It is known that Co<sub>0.1</sub>Ni<sub>0.9</sub> intermetallic has an ML-estimated longitudinal velocity of 5.9 km s⁻¹.
It is known that B<sub>4</sub>Ga (R-3m) has an ML-estimated longitudinal velocity of 10.4 km s⁻¹.